Au23Pd15Ga8In6Sr2 (#83)
functional: ML-DFT (r2SCAN)
ħω_p,min: 3.62 eV

TiCu6Au5 (Cmmm)
functional: ML-DFT (r2SCAN)
ħω_p,min: 3.50 eV